Machine-learning estimates, not calculations

Within ML-estimated r2SCAN+rVV10, the interface between Mo(110) and BaO-terminated BaSnO3(001) (remark: this method failed a lab check: a work of adhesion's change between two substrates) is found to have a work of separation of 1.07 J/m².
Within ML-estimated r2SCAN+rVV10, the I-42d AgAlSe2(110)/P63mc CdBr2(0001) [4H polytype] interface is found to have a work of separation of 0.18 J/m².
I4/mmm Mn2Au(001) on P63mc CdS(10-10) was studied in ML-estimated r2SCAN+rVV10 (remark: this method failed a lab check: work of separation), where its work of separation equals 1.42 J/m².
the R-3m RbLuO2(10-14)/P3221 SiO2(10-11) interface was studied in ML-estimated r2SCAN+rVV10, where its work of separation equals 1.51 J/m².
the Im-3m Na(110)/Pm-3m BaSnO3(100) interface was studied in ML-estimated r2SCAN+rVV10 (remark: this method failed a lab check: work of separation), where its work of separation equals 1.84 J/m².
the Fm-3m La(111)/Pm-3m FeNi3(111) interface was studied in ML-estimated r2SCAN+rVV10, where its work of separation equals 3.53 J/m².
Within ML-estimated r2SCAN+rVV10, the Pm-3m HoTl(100)/F-43m GaP(110) interface (remark: this method failed a lab check: work of separation) is found to have a work of separation of 2.28 J/m².
R-3m SnSb2Te4(0001) on P-3m1 CaZn2As2(0001) was studied in ML-estimated r2SCAN+rVV10, where its work of separation equals 0.48 J/m².
Within ML-estimated r2SCAN+rVV10, the R-3m Ba3V2O8(0001)/Ibam SiSe2(100) interface is found to have a work of separation of 0.18 J/m².
the Ia-3 Lu2O3(110)/Ia-3 Dy2O3(110) interface was studied in ML-estimated r2SCAN+rVV10, where its work of separation equals 2.88 J/m².
the P-6m2 NbN(10-11)/C2/m BiS2(110) interface was studied in ML-estimated r2SCAN+rVV10 (remark: this method failed a lab check: work of separation), where its work of separation equals 3.47 J/m².
P63/mmc PdTe(0001) on P-3m1 PtS2(0001) was studied in ML-estimated r2SCAN+rVV10 (remark: this method failed a lab check: work of separation), where its work of separation equals 0.91 J/m².
the I4/mcm Ta2Ni(101)/P21/c Ca3WO6(10-1) interface was studied in ML-estimated r2SCAN+rVV10 (remark: this method failed a lab check: work of separation), where its work of separation equals 2.24 J/m².
the Pm-3m LaPd3(110)/P63/mmc C(0001) interface was studied in ML-estimated r2SCAN+rVV10, where its work of separation equals 0.75 J/m².
Within ML-estimated r2SCAN+rVV10, the P4/nmm PrOI(001)/R-3m Ba3Nb2O8(01-12) interface is found to have a work of separation of 0.26 J/m².
Within ML-estimated r2SCAN+rVV10, the P63/mmc V2AlC(0001)/Cmcm CrB(010) interface is found to have a work of separation of 5.99 J/m².
the interface between Al3Sc(111) and N-terminated ε-TaN-structured TaN(11−21) was studied in ML-estimated r2SCAN+rVV10 (remark: this method has passed no lab check, and failed one on pairs that react), where its work of separation equals 2.6 J/m².
Within ML-estimated r2SCAN+rVV10, the Fm-3m Co2MnGa(110)/Pbam Bi2Al4O9(100) interface (remark: this method failed a lab check: work of separation) is found to have a work of separation of 0.7 J/m².
Within ML-estimated r2SCAN+rVV10, the R-3m GeSb2Te4(0001)/P-3m1 Ge2Sb2Te5(0001) interface is found to have a work of separation of 0.33 J/m².
the R-3m KDyS2(10-14)/Fm-3m Mg2Sn(110) interface was studied in ML-estimated r2SCAN+rVV10, where its work of separation equals 0.75 J/m².
Within ML-estimated r2SCAN+rVV10, the Fd-3m Bi2Ir2O7(110)/R32 Ni3S2(10-11) interface is found to have a work of separation of 1.57 J/m².
the Pnma GeSe(100)/P63mc MgTe(10-10) interface was studied in ML-estimated r2SCAN+rVV10, where its work of separation equals 0.39 J/m².
Within ML-estimated r2SCAN+rVV10, the Fm-3m Al(110)/I4/mmm WSi2(110) interface is found to have a work of separation of 2.64 J/m².
Within ML-estimated r2SCAN+rVV10, the P4132 Mo3Al2C(110)/P6222 NbSi2(10-10) interface is found to have a work of separation of 3.93 J/m².